Machine-learning estimates, not calculations

Formula  Space group  System  Method  Remark  Result
Si2N2O  Cmc21  interstitial H atom paired with the Sn-on-Si substitution at nearest-neighbour distance  estimated HSE06  shallow levels aren't counted  ε(-1/-3) referenced to the valence band edge 6.07 eV
zinc-blende SiGe  -  vanadium interstitial adjacent to I replacing Si, ordered arrangement of the alloy atoms  ML-HSE06  shallow levels aren't counted  transition level ε(1+/2+) measured from the VBM 0.43 eV
hexagonal La2O3  -  complex of Mo substituting for La and substitutional Ge on the La site at nearest-neighbour separation  estimated HSE06  shallow levels aren't counted  transition level above valence band (-2/-3) 4.49 eV
hafnon, HfSiO4  -  one S atom in place of a host O atom as a nearest neighbour of Zn substituting for Si  surrogate HSE06  shallow levels aren't counted  position of the +2/0 level above the VBM 2 eV
β-Ga2O3  -  complex of nickel on the gallium site and titanium replacing a gallium atom  estimated HSE06  shallow levels aren't counted  location of ε(0/-1) above the valence band edge 3.97 eV
polar orthorhombic HfO2  -  one Ag atom in place of a host Hf atom and a single W atom replacing Hf on neighbouring sites  estimated HSE06  shallow levels aren't counted  location of ε(+3/+2) above the valence band edge 0.25 eV
3C-SiC  F$\bar{4}$3m  B dopant on a C site complexed with a vanadium dopant on a Si site  estimated HSE06 hybrid DFT  shallow levels aren't counted  acceptor ionization energy (0/−) 2 eV
monoclinic ZrO2  -  1NN complex of one K atom in place of a host Zr atom with an extra Cl atom between lattice sites  surrogate HSE06  shallow levels aren't counted  +2/+1 level, VBM-referenced 0.77 eV
wurtzite AlN  -  arsenic replacing a nitrogen atom paired with a Te_N substitution  surrogate HSE06  shallow levels aren't counted  +2/+1 ionization level above the VBM 1.23 eV
silicon  -  one Li atom in an interstitial position directly beside interstitial C  ML-HSE06  shallow levels aren't counted  transition level above valence band (+1/0) 0.52 eV
crystalline InGaZnO4, with Ga and Zn ordered in rows  -  Mg_Ga substitution beside substitutional cadmium on the indium sublattice  ML-HSE06  shallow levels aren't counted  transition level above valence band (-1/-2) 1.04 eV
bixbyite In2O3  -  nearest-neighbor pair of hafnium replacing an indium atom and calcium replacing an indium atom  ML-estimated HSE06  shallow levels aren't counted  +1/0 level, VBM-referenced 0.32 eV
rutile (TiO2)  -  Ba at a Ti site next to a N interstitial  ML-estimated HSE06  shallow levels aren't counted  transition level above valence band (-2/-3) 2.2 eV
bixbyite Y2O3  -  As_Y-Nb_Y pair  ML-estimated HSE06  shallow levels aren't counted  thermodynamic -1/-2 level above the valence band 4.46 eV
cubic diamond (C)  -  B substituting for C beside Au replacing a C atom  estimated HSE06  shallow levels aren't counted  transition level above valence band (-2/-3) 5.2 eV
zinc-blende GaP  F-43m  nearest-neighbour configuration of the Co_i defect and the Al-on-Ga substitution  ML-predicted HSE06  shallow levels aren't counted  energy of the +1/0 transition above the valence band top 1.82 eV
alpha-quartz SiO2  P3221  N on O's site next to Na on Si's site  ML-predicted HSE06  shallow levels aren't counted  position of the -3/-4 level above the VBM 5.87 eV
hexagonal GeO2  -  substitutional N on the O sublattice paired with an extra, interstitial Fe atom  estimated HSE06  shallow levels aren't counted  energy of the +1/0 transition above the valence band top 3.61 eV
rutile SnO2  -  N on the O site beside a Ca atom occupying a Sn site  estimated HSE06  shallow levels aren't counted  transition level above valence band (+3/+2) 1.19 eV
zinc-blende GaAs  F-43m  nearest-neighbor pair of a Ga interstitial and a Ti atom occupying a Ga site  ML-predicted HSE06  shallow levels aren't counted  +3/+2 level relative to the VBM 0.28 eV
MgO  Fm-3m  Sr on the Mg sublattice and Zn occupying one Mg site on neighbouring sites  ML-HSE06  shallow levels aren't counted  +2/+1 level, VBM-referenced 0.02 eV
cubic BN  -  one Al atom in place of a host B atom next to one Ga atom in place of a host B atom  ML-estimated HSE06  shallow levels aren't counted  0/-1 charge-state transition energy above the VBM 5.59 eV
cuprite Cu2O  -  F substituting for O next to Ta substituting for Cu  ML-estimated HSE06  shallow levels aren't counted  transition level for +1/0 relative to the VBM 1.82 eV
θ-Al2O3  C2/m  single F atom replacing O paired with the Al interstitial at nearest-neighbour distance  ML-HSE06  shallow levels aren't counted  transition level above valence band (+4/+2) 3.49 eV
alpha-SnO  P4/nmm  single Na atom replacing Sn and Te substituting for O on neighbouring sites  surrogate HSE06  shallow levels aren't counted  E(0/-1) − E_VBM 0.37 eV
bulk 2H-MoS2  -  single Hf atom replacing Mo paired with the O-on-S substitution at nearest-neighbour distance  ML-HSE06  shallow levels aren't counted  ε(-1/-2) referenced to the valence band edge 0.67 eV
HfZrO4  Pc  germanium in place of one hafnium atom paired with titanium in place of one hafnium atom, an ordered alloy  ML-estimated HSE06  shallow levels aren't counted  ε(+2/+1) − E_V 0.41 eV
diamond-cubic Ge  Fd-3m  N on Ge's site next to Ti on Ge's site  ML-estimated HSE06  shallow levels aren't counted  0/-1 charge-state transition energy above the VBM 0.24 eV
fluorite CaF2  -  vacancy left by a missing F atom immediately neighbouring one Mn atom in an interstitial position  estimated HSE06  shallow levels aren't counted  thermodynamic charge transition level (+3/+2) from the valence band 3.71 eV
wurtzite GaN  P63mc  1NN complex of I occupying one N site with an interstitial N atom  ML-estimated HSE06  shallow levels aren't counted  +3/+2 thermodynamic level (from VBM) 0.48 eV
β-Si3N4  P63/m  magnesium substituting for silicon paired with scandium in place of one silicon atom  ML-estimated HSE06  shallow levels aren't counted  E(0/-1) − E_VBM 0.83 eV
2H-WSe2  P63/mmc  Ge on the W sublattice directly beside F occupying one Se site  surrogate HSE06  shallow levels aren't counted  transition level above valence band (0/-1) 0.21 eV